Estimates only: a machine-learned model predicted what each named method would give, and no value below is a calculation or measurement. Some random noise has been added.

The table lists the ML-r²SCAN+rVV10 relaxed adhesion energy (work per area to split the interface, minimized over which surface keeps the impurity) for Bi(0001) on VC(001) (rock salt type) with B at an areal density of 8.8 nm^-2 where the two meet (remark: this method has passed no lab check, and failed one on pairs that react) as about 0.6 J m-2.
In this work, the relaxed film-substrate work of separation for the Ta(110)/Ti-ended Ti₅Si₃(0001) (Mn5Si3 type) interface after the addition of a sheet density of 3.5e14 C atoms per cm² (remark: this method has passed no lab check, and failed one on pairs that react) at the ML-r²SCAN+rVV10 level is 3.49 J m-2.
Property: impurity-modified work of separation; system: Ag(111) bonded to TaN(101̄1) (ε-TaN structure) with B at a dose of 1.4e15 cm^-2 in between (remark: this method has passed no lab check, and failed one on pairs that react); ML-r²SCAN+rVV10 value: about 1.5 J m-2.
Entry for CuZn(110)/N-ended TaN(0001) (tungsten carbide structure) with O at a dose of 4.7e14 cm^-2 between film and substrate (remark: this method has passed no lab check, and failed one on pairs that react): ML-r²SCAN+rVV10 relaxed work of separation (impurity left on the energetically preferred surface) = 1.49 J m-2.
Using ML-r2SCAN meta-GGA, we find that the relaxed work of separation (cost per unit area of detaching the film, with the impurity on the more favourable face) for the Ni(111)/Si₃N₄(0001) (α-silicon nitride structure) interface after the addition of 7.7 atoms of Cl per square nanometre (remark: not checked against measurements) is about 0.03 J m-2.
Note on the In(101)/ZrO₂(210) (polar orthorhombic hafnia structure) boundary decorated with 6.9 atoms/nm² of P (remark: not checked against measurements): film-substrate work of separation (including relaxation, with the impurity remaining on the surface where it is more stable) with ML-r2SCAN meta-GGA is 0.67 J m-2.
Within the ML-r2SCAN meta-GGA approximation, the work of separation for Ga(010) bonded to SiC(112̄0) (4H structure) with 1.1e15 N atoms per square centimetre in between (remark: not checked against measurements) takes the value 2.1 J m-2.
ML-r2SCAN meta-GGA | RuAl(110) deposited over B at 4.0 atoms per nm² on ReB₂(112̄0) (rhenium diboride type) (remark: not checked against measurements) | work of separation (relaxed separated slabs minus the joined interface, per unit area, with the impurity on its preferred side) | 4.5 J m-2
[ML-r2SCAN meta-GGA] The relaxed work of separation (cost per unit area of detaching the film, with the impurity on the more favourable face) for the Ag(111)-on-Nb₂O₅(111) (B-type pentoxide type) interface carrying C at a coverage of 0.14 ML (remark: not checked against measurements) is about 0.25 J m-2.
System: the Ni(001)/LiTaO₃(112̄0) (lithium niobate type) boundary decorated with an amount of F equivalent to 3/4 ML (remark: not checked against measurements); functional: ML-r2SCAN meta-GGA; relaxed interfacial work of separation: 0.8 J m-2.
[ML-r2SCAN meta-GGA] The relaxed work of separation (impurity left on the energetically preferred surface) for the interface between Sr(001) and ZrN(110) (rock salt type) containing 8.3e14 O atoms per square centimetre (remark: not checked against measurements) is about 2.1 J m-2.
For the W(110)/LaAlO₃(101̄4) (rhombohedral perovskite type) interface with 12.3 atoms/nm² of N (remark: this method failed a lab check: a work of adhesion's change between two substrates), we find the ML-r²SCAN+rVV10 relaxed separation work (lower of the values for leaving the impurity on the film or on the substrate) to be 0.89 J m-2.
For reference, the ML-r²SCAN+rVV10 work of separation (relaxed, with the impurity staying on whichever surface gives the lower energy) for Rh(111) on O-ended PtCoO₂(0001) (delafossite type) with Ti impurities at 1.3e15 cm⁻² between them (remark: this method has passed no lab check, and failed one on pairs that react) is about 6.88 J m-2.
